{"formula": "Cs8CrO5(Br3)3F", "sg": "P1, triclinic", "xc": "ML-r2SCAN+rVV10", "mean atomic volume [Å3/atom]": 34}